Estimates for ideal, clean interfaces

C2/c LuNbO4(010) with an I4/mmm WSi2(001) overlayer | ML-r²SCAN+rVV10 (remark: this method failed a lab check: work of separation) | ideal work of separation (W_sep): 1.18 J/m²
Fm-3m CaO(100) with a Fm-3m GeTe(100) overlayer | ML-r²SCAN+rVV10 | ideal work of separation (W_sep): 0.45 J/m²
Pnma GeS(001) with an Ama2 Sr2GeSe4(010) overlayer | ML-r²SCAN+rVV10 | ideal work of separation (W_sep): 0.52 J/m²
Fd-3m TiW(110) [bcc (110)] on Ibam Ba2ZnAs2(010) | ML-r²SCAN+rVV10 (remark: this method failed a lab check: work of separation) | ideal work of separation (W_sep): 1.41 J/m²
P63/mmc Al5C3N(0001) with a P-62m TaN(10-10) overlayer | ML-r²SCAN+rVV10 (remark: this method failed a lab check: work of separation) | ideal work of separation (W_sep): 2.77 J/m²
Fm-3m Li3Sb(110) with a P42/mnm MgF2(110) overlayer | ML-r²SCAN+rVV10 | ideal work of separation (W_sep): 1.1 J/m²
Fm-3m Cu(100) on Pnma TiSi(210) | ML-r²SCAN+rVV10 | ideal work of separation (W_sep): 3.15 J/m²
P21/m ZrTe3(001) with a Pm-3m ScPd3(100) overlayer | ML-r²SCAN+rVV10 | ideal work of separation (W_sep): 1.95 J/m²
P21/c NdS2(010) with a Pnma SrRuO3(010) overlayer | ML-r²SCAN+rVV10 (remark: this method failed a lab check: work of separation) | ideal work of separation (W_sep): 2.17 J/m²
F-43m CuI(110) with a Fm-3m BaF2(110) overlayer | ML-r²SCAN+rVV10 | ideal work of separation (W_sep): 0.41 J/m²
P63/m Nb3S4(10-10) with a Pnma NiSi(001) overlayer | ML-r²SCAN+rVV10 | ideal work of separation (W_sep): 1.88 J/m²
Fm-3m LuN(100) with a P-421m AgYTe2(100) overlayer | ML-r²SCAN+rVV10 | ideal work of separation (W_sep): 0.42 J/m²
Cmc21 HfGeTe4(010) with a Pnnm InS(010) overlayer | ML-r²SCAN+rVV10 | ideal work of separation (W_sep): 0.29 J/m²
P4/mmm MnPd(110) with a Pbcn Mo2C(010) overlayer | ML-r²SCAN+rVV10 | ideal work of separation (W_sep): 3.44 J/m²
I4/mmm SrGa4(103) with a Pnma PdSi(011) overlayer | ML-r²SCAN+rVV10 | ideal work of separation (W_sep): 1.9 J/m²
Pm-3n Mo3Ga(100) on Fm-3m HoS(100) | ML-r²SCAN+rVV10 | ideal work of separation (W_sep): 2.11 J/m²